Estimates, from a fitted model

For each compound: ML-estimated band gap energy [electron-volts]; ML-estimated relative permittivity; ML-estimated highest phonon frequency [cm-1]; ML-estimated heat of formation [eV/atom]; ML-estimated Young's modulus [GPa]
Ag2CdSiS4 2.72 8.6 533 -0.57 47.8
tetragonal HoOI (space group P4/nmm, tetragonal) 4.53 11.6 510 -3.0 60
Lu₀.₂₁Sm₀.₇₉VO₄ 3.61 11.5 886 -3.2 129
K2Ba3(As2O7)2 4.79 9.4 921 -2.3 62
ordered Sr₀.₅Ca₀.₅AgP 1.08 21.3 262 -0.8 99
SrZr₀.₃Ti₀.₇O₃ 3.28 172 775 -3.5 251
Li₂CdGeTe₄ 1.11 10.6 347 -0.57 28.7
CsNb₃S₀.₀₆Se₁.₉₄O₁₂ 3.47 32.8 997 -2.2 85
ErCdAgSe₃ 1.80 13.7 197 -1.1 54
Y(AgTe)₃ 0.63 16.8 171 -0.64 44.1
Ce₀.₂La₀.₈As₂ 0.50 26.5 231 -1.2 100
Na₂CdSi₂S₆ 3.26 8.2 582 -1.0 35.4
Ge0.07TePb0.93 0.30 400 39.9 -0.34 60
HfMgBr₆ 3.94 7.5 279 -1.7 25.1
trigonal Sm₁.₅Ga₀.₅O₂Se (space group P3̄m1, trigonal) 2.78 15.2 515 -3.1 139
Ba2As1.6Sb0.4S5 2.02 14.6 414 -1.2 40.7
Li₉Ga₃Sb₈O₂₉ 4.21 12.9 783 -2.0 177
CsPbBr1.63Cl1.37 2.56 24.6 152 -1.5 20.9
ordered Zr₃Te₄.₅Se₃.₅As 0.51 26.8 259 -1.0 50
Na₂HgSi₂S₆ 2.92 9.8 601 -0.9 32.9
Rb2Zn3Ge5O14 4.62 7.2 919 -2.0 72
Ca₉W₃C₂N₁₄ 2.84 13.4 1693 -1.1 98
RbZnAs 1.16 10.9 228 -0.54 57
Sr₂ReAgO₆ 1.81 21.0 843 -2.2 87
ordered K₀.₅Rb₀.₅SmSe₂ 2.85 11.3 178 -2.0 56
Fe₀.₀₈Cu₁.₉₂PbO₂ 1.71 18.4 617 -0.8 55
Bi₁.₁₁Sb₀.₈₉Se₃ 0.81 94 203 -0.27 40.2
Ni0.95Sc0.05O (space group R-3m) 3.73 12.1 508 -1.4 228
Zr0.2Te0.2Pb0.8Se0.8 0.41 153 141 -0.68 60
BaMnSF (space group P4/nmm) 2.07 11.7 319 -2.5 74
CdGe0.2Si0.8As2 1.32 14.0 408 -0.18 83
Ba₀.₀₅Ag₂.₉₅AsSe₄ 1.02 12.3 270 -0.14 30.2